Estimates from a network trained on simulations for materials that may not exist.

Calculations on R-3 CrCl3(0001) on I-42d CuGaS2(110) with ML-r2SCAN+rVV10 with HSE06 band edges yield a ΔEv (CrCl₃ relative to CuGaS₂) of -2.31 eV.
With ML-r2SCAN+rVV10 with HSE06 band edges, we obtain for the PtF₄(100)/Si(100) interface, lattice match 2 a ΔEv (PtF₄ relative to Si) of -1.64 eV.
With ML-r2SCAN+rVV10 with HSE06 band edges, we obtain for the BeO(10-10)/CuGaS₂(110) interface a ΔEv (BeO relative to CuGaS₂) of -3.27 eV.
With ML-r2SCAN+rVV10 with HSE06 band edges, we obtain for the ZnGeP₂(110)/CaCN₂(01-12) interface a ΔEv (ZnGeP₂ relative to CaCN₂) of 1.99 eV.
With ML-r2SCAN+rVV10 with HSE06 band edges, we obtain for Fm-3m MgSe(100) on F-43m GaAs(110), fit 2 a ΔEv (MgSe relative to GaAs) of -1.19 eV.
With ML-r2SCAN+rVV10 with HSE06 band edges, we obtain for Fm-3m LiF(100) on R-3m LiRhO2(10-14) a ΔEv (LiF relative to LiRhO₂) of -4.51 eV.
With ML-r2SCAN+rVV10 with HSE06 band edges, we obtain for Fd-3m La2Zr2O7(110) on F-43m NbFeSb(110) a ΔEv (La₂Zr₂O₇ relative to NbFeSb) of -3.20 eV.
Calculations on the K₂SnCl₆(110)/ZnSnAs₂(110) interface with ML-r2SCAN+rVV10 with HSE06 band edges yield a ΔEv (K₂SnCl₆ relative to ZnSnAs₂) of -3.27 eV.
With ML-r2SCAN+rVV10 with HSE06 band edges, we obtain for the GeSe(100)/Ba₂SnO₄(001) interface a ΔEv (GeSe relative to Ba₂SnO₄) of 2.18 eV.
With ML-r2SCAN+rVV10 with HSE06 band edges, we obtain for the CaMg₂Bi₂(0001)/AgAlTe₂(101) interface a ΔEv (CaMg₂Bi₂ relative to AgAlTe₂) of 1.36 eV.
Calculations on the LiCl(100)/MgTe₂O₅(001) interface with ML-r2SCAN+rVV10 with HSE06 band edges yield a ΔEv (LiCl relative to MgTe₂O₅) of -2.05 eV.
Calculations on Fm-3m SrSe(100) on F-43m GaN(111)B, fit 2 with ML-r2SCAN+rVV10 with HSE06 band edges yield a ΔEv (SrSe relative to GaN) of 0.10 eV.
With ML-r2SCAN+rVV10 with HSE06 band edges, we obtain for the Zn₂V₂O₇(110)/FeP₂(101) interface a ΔEv (Zn₂V₂O₇ relative to FeP₂) of -2.29 eV.
With ML-r2SCAN+rVV10 with HSE06 band edges, we obtain for I-42d CuGaSe2(110) on F-43m GaAs(110), fit 2 a ΔEv (CuGaSe₂ relative to GaAs) of -0.30 eV.
Calculations on the Mg₂NF(001)/LiOH(001) interface with ML-r2SCAN+rVV10 with HSE06 band edges yield a ΔEv (Mg₂NF relative to LiOH) of 2.77 eV.
With ML-r2SCAN+rVV10 with HSE06 band edges, we obtain for the Ca₂SnO₄(010)/SiC(110) (F-43m) interface a ΔEv (Ca₂SnO₄ relative to SiC) of -2.07 eV.
With ML-r2SCAN+rVV10 with HSE06 band edges, we obtain for the V₂O₅(001)/CdTe(111)B interface a ΔEv (V₂O₅ relative to CdTe) of -2.50 eV.
Calculations on the Ba₄As₂O(001)/LuNbO₄(010) interface with ML-r2SCAN+rVV10 with HSE06 band edges yield a ΔEv (Ba₄As₂O relative to LuNbO₄) of 4.18 eV.
With ML-r2SCAN+rVV10 with HSE06 band edges, we obtain for the BiInO₃(100)/BaI₂(101) interface a ΔEv (BiInO₃ relative to BaI₂) of -0.64 eV.
With ML-r2SCAN+rVV10 with HSE06 band edges, we obtain for the PbO(100)/MgI₂(0001) interface a ΔEv (PbO relative to MgI₂) of 1.21 eV.
Calculations on Pna21 ZnGeN2(010) on P3221 SiO2(10-10) with ML-r2SCAN+rVV10 with HSE06 band edges yield a ΔEv (ZnGeN₂ relative to SiO₂) of 2.13 eV.
With ML-r2SCAN+rVV10 with HSE06 band edges, we obtain for I-42d CuBSe2(110) on P21/c LaTaO4(100) a ΔEv (CuBSe₂ relative to LaTaO₄) of 2.43 eV.
With ML-r2SCAN+rVV10 with HSE06 band edges, we obtain for the VFeSb(110)/ZnIn₂Te₄(100) interface a ΔEv (VFeSb relative to ZnIn₂Te₄) of 0.10 eV.
Calculations on the MgRh₂O₄(100)/Cu₃NbSe₄(110) interface with ML-r2SCAN+rVV10 with HSE06 band edges yield a ΔEv (MgRh₂O₄ relative to Cu₃NbSe₄) of -0.42 eV.